Machine-learning estimates, not calculations

Calculations on an extra, interstitial Cu atom next to an extra, interstitial H atom in β-Ga2O3 [C2/m] with ML-HSE06 yield an energy released by the reaction Cu_i(+1) + H_i(+1) → Cu_i–H_i(+2) of -0.15 eV.
Calculations on one Zn atom in an interstitial position directly beside Cl at a site normally held by O in wurtzite ZnO with ML-HSE06 (remark: shallow levels aren't counted) yield a position of the +3/+1 level above the VBM of 2.31 eV.
Calculations on a nearest-neighbor pair of a Fe_i interstitial and Sc substituting for Hf in monoclinic HfO2 [P21/c] with ML-HSE06 yield a binding energy with the Fermi level at the host's own trapped hole's level of 0.87 eV.
With ML-predicted HSE06, we obtain for a Bi_Si substitution paired with titanium in place of one silicon atom in 4H-SiC (remark: shallow levels aren't counted) a transition level above valence band (+1/-1) of 2.33 eV.
With estimated hybrid DFT (HSE06), we obtain for a Fe atom occupying a Ga lattice site neighboring vanadium at an interstitial site in gallium nitride (GaN) a binding energy Eb for (Fe(Ga)-vanadiumᵢ)••• from Fe(Ga)× + vanadiumᵢ••• (positive if bound) of 0.18 eV.
Calculations on the Mg_Sn-Ti_Sn pair in alpha-SnO [P4/nmm] with ML-HSE06 yield a binding energy of the neutral pair of 0.05 eV.
Calculations on the nearest-neighbour pair of a single Ga atom replacing O and Ta at a site normally held by Zr in monoclinic ZrO2 with ML-predicted HSE06 yield a pair binding energy for a Fermi level at the conduction band's bottom of 0.77 eV.
With ML-estimated r2SCAN, we obtain for mobile interstitial Fe [+3] in WSe2 (bulk 2H) a kinetic barrier to long-range diffusion of 0.96 eV.
Calculations on Ge_int^-2 in fluorite CaF2 with ML-HSE06 yield a diffusion barrier of 0.96 eV.
With ML-predicted r2SCAN, we obtain for S migration by the vacancy mechanism in TiSi2 [Fddd] (C54, on Si's site, paired with a vacancy of Si) a kinetic barrier to long-range diffusion of 0.95 eV.
With ML-predicted r2SCAN, we obtain for In_Ta–V_Ta pair in rock-salt TaC a long-range migration barrier of 4.95 eV.
Calculations on Re on Al's site next to Sr on Al's site in wurtzite AlN [P63mc] with ML-estimated HSE06 (remark: shallow levels aren't counted) yield a transition level above valence band (+1/0) of 2.65 eV.
Calculations on C at the Ga position neighboring vanadium in an interstitial position in zinc-blende gallium arsenide with ML-predicted hybrid DFT (HSE06) yield a binding energy (positive if they attract) (C_Ga(+1) + vanadium_i(0) → C_Ga–vanadium_i(+1)) of 0.93 eV.
Calculations on Al substituting for Mo and Ti substituting for Mo on neighbouring sites in 2H-MoS2 [P63/mmc] with ML-estimated HSE06 (remark: shallow levels aren't counted) yield a (-2/-3) level measured from the valence band maximum of 0.88 eV.
With estimated HSE06, we obtain for the Lu_Ti-V_Ti pair in rutile TiO2 (remark: shallow levels aren't counted) an energy of the -1/-5 transition above the valence band top of 1.16 eV.
With surrogate HSE06, we obtain for the Cd_La-O_i complex in hexagonal La2O3 a pair binding energy at total charge -1 of 0.27 eV.
Calculations on the 1NN complex of substitutional Y on the Hf site with B substituting for Hf in Hf0.5Zr0.5O2 in hafnia's polar orthorhombic form, with Hf and Zr in alternate (001) planes with ML-estimated HSE06 yield a binding energy of the neutral pair of 1.3 eV.
Calculations on Zr on interstitial sites in charge state +2 in BeO (wurtzite) with ML-estimated r2SCAN yield a migration energy of 1.69 eV.
With ML-predicted HSE06, we obtain for substitutional Nb on the Cu sublattice next to Sc at a Cu site in cuprite (Cu2O) (remark: shallow levels aren't counted) a transition level for +2/+1 relative to the VBM of 1.18 eV.
With estimated HSE06, we obtain for Cl at a site normally held by O in the first coordination shell of the Ge_Al substitutional defect in corundum (Al2O3) a binding energy for Cl_O(+1) + Ge_Al(-2) → Cl_O–Ge_Al(-1) of 1.74 eV.
With ML-predicted HSE06, we obtain for a S_O substitution paired with a nickel interstitial in bixbyite Sc2O3 a neutral-state association energy of 0.54 eV.
Calculations on a nearest-neighbor pair of a Sb_Y substitution and an In_Y substitution in cubic Y2O3 [Ia-3] with surrogate HSE06 (remark: shallow levels aren't counted) yield a transition level above valence band (-2/-3) of 5.48 eV.
Calculations on In on the Mg site paired with interstitial C in rock-salt MgO with ML-estimated HSE06 yield a binding energy for In_Mg(+1) + C_i(-1) → In_Mg–C_i(0) of 0.74 eV.
With surrogate r2SCAN, we obtain for mobile interstitial Sr in charge state +2 in WS2 [P63/mmc] (bulk 2H) a migration barrier of 1.51 eV.